Estimated by a model fitted to DFT

Task: estimate the ML-r2SCAN result for interstitial Sn (Snᵢ) diffusion in corundum Al₂O₃ [R3̄c, No. 167] (+2 charge state).
Answer: migration barrier 2.51 eV

Task: estimate the surrogate r2SCAN result for interstitial Ta (Taᵢ) diffusion in AlAs (+1 charge state).
Answer: migration barrier 1.72 eV

Q: What does surrogate r2SCAN give for the Te–vacancy pair moving on the O sublattice in α-quartz GeO₂ [P3₁21, No. 152] (+2 charge state)?
A: The migration barrier is 3.15 eV.

Task: estimate the ML-predicted r2SCAN result for the Na–vacancy pair moving on the Mg sublattice in MgO (-3 charge state).
Answer: migration barrier 2 eV